ML-r2SCAN meta-GGA predicts that hexagonal NbRhIr (space group P63/mmc, No. 194) has a reflection dip wavelength λ_dip of 612 nm.